Estimated by a model fitted to DFT

Calculations on a pair made of vanadium in an interstitial position and Ga on a lattice site in diamond cubic Si with ML-predicted DFT-HSE06 (remark: shallow levels aren't counted) yield an E(+1/0) - E_VBM of 0.88 eV. Calculations on the P-Ga pair (P(O)–Ga(O)) in alpha-Al2O3 with ML-estimated DFT-HSE06 yield a pairing energy for (Ga(O)-P(O))^+1 from Ga(O)^+1 + P(O)^0 (positive means attraction) of 2.7 eV. With estimated DFT-HSE06, we obtain for the Mn-Cu pair (Mn(i)–Cu(i)) in monoclinic HfO2 (P2_1/c, no. 14) a pairing energy for (Cu(i)-Mn(i))^+1 from Cu(i)^+1 + Mn(i)^0 (positive means attraction) of 0.47 eV. With surrogate DFT-HSE06, we obtain for the Y-Ge pair (Y(Zr)–Ge(Zr)) in HfZrO4 (Pc, no. 7) (atomically ordered alloy) a pairing energy for Fermi level at the host's own trapped hole's level (positive means attraction) of 0.28 eV.